ML estimates for materials that may not exist

When In0.5Al0.0625Ga0.4375As0.75P0.25/Al0.5625In0.4375Sb on a (001) In0.5Al0.5Sb substrate is calculated with ML-HSE06 with spin–orbit coupling (remark: this method failed a lab check), the electron barrier from the first layer into the second is 1.23 eV.
When In0.375Al0.625As/AlSb on AlAs0.5Sb0.5(110) is calculated with ML-HSE06 with spin–orbit coupling (remark: this method failed a lab check), the electron barrier from the first layer into the second is 0.23 eV.
When In0.1875Al0.8125As0.4375Sb0.5625/In0.375Al0.625As0.4375Sb0.5625 on GaSb(001) is calculated with ML-HSE06 with spin–orbit coupling (remark: this method failed a lab check), the electron barrier from the first layer into the second is -0.16 eV.
When GaSb/Ga0.75Al0.25Sb on a (001) InP substrate is calculated with ML-HSE06 with spin–orbit coupling (remark: this method failed a lab check), the electron barrier from the first layer into the second is 0.02 eV.
When Al0.25In0.75As/Ga0.3125Al0.6875Sb on a (001) GaAs substrate is calculated with ML-HSE06 with spin–orbit coupling (remark: this method failed a lab check), the electron barrier from the first layer into the second is 0.29 eV.
We ran ML-HSE06 with spin–orbit coupling on Al0.125In0.875P/Cd0.3125Mg0.6875Se0.625Te0.375 on a (001) InP substrate (remark: this method failed a lab check) and found that its electron barrier from the first layer into the second is 0.37 eV.
We ran ML-HSE06 with spin–orbit coupling on AlSb0.75As0.25/InSb0.25As0.75 on a (001) InP substrate (remark: this method failed a lab check) and found that its electron barrier from the first layer into the second is -0.98 eV.
We ran ML-HSE06 with spin–orbit coupling on In0.75Ga0.25As0.75Sb0.25/InSb0.125As0.875 on a (001) Al0.0625Ga0.9375Sb substrate (remark: this method failed a lab check) and found that its electron barrier from the first layer into the second is -0.09 eV.